> what's the room-temperature ML-estimated elastic constant C44 of Sr0.85Ca0.15I2?
7.7 gigapascals